Estimates, from a fitted model

# ML-estimated volume per atom [Å³ per atom]; ML-estimated Debye temperature θ_D [kelvins]
Al3Sr | 23 357
H2WCO3SF3 | 13.3 200
PrY2Si2C | 21 376
Ni2C | 9.2 448
Cs3Al2P3O12 | 16.3 350
CeY2 | 34 175
orthorhombic ScC8ClO8 (Pbcn) | 16.1 317
As7PdSe7BrN | 26 170